Estimates, from a fitted model

ML-estimated forbidden gap [eV]
Li15YBr6N4, 2.99
Tm0.95Lu0.05VO4, 3.74
Be0.9Zn0.1Cu2SnSe4, 1.25
KFe(WO4)2, 2.50
H4Si0.03C2.97O, 4.36
Al0.01Ge0.99Se, 1.18
CuI2, 1.48
MnSb6Pb4O14, 2.41
CsZn4Al5Te12, 2.40
GeMgO4Rb2, 5.17
KTb2AgS4, 2.26
Ag2Te3Ga2Se, 1.33
Rb2SeI6, 1.27
Pd(NO3)2, 2.23
SnPb0.85Bi0.15Se3, 0.70
ScCuSe2, 1.29
SrTi0.96Sn0.04O3, 3.22
RbAuS5, 2.09
Zn2Ag2S3, 2.09
Cs2O0.01S0.99, 3.11
IrSb1.8Si0.2 (P2_1/c), 0.56
ZnHg6S4O16, 3.62
Sb2Te2.7Se0.3, 0.33
RbNa2B6BrO3Te7, 2.16
K3Ta3Cr2S12, 1.07
La2LuNbO6.9S0.1 (Fd-3m), 3.46
Ge2Cr2Te4Se, 0.36
Sc0.8La0.2N (P6_3mc), 1.44
Cu1.08Ag0.92ZnSnSe4, 1.00
In2PbSe4, 1.17
Sn0.95Ta0.05O2, 3.98
RbZn2AlBr2O3, 5.74